Machine-learning estimates, not calculations

- h-BN (P63/mmc), cobalt atom at an interstitial site beside a boron vacancy: surrogate HSE06 (remark: shallow levels aren't counted) 0/-1 charge-state transition energy above the VBM 2.91 eV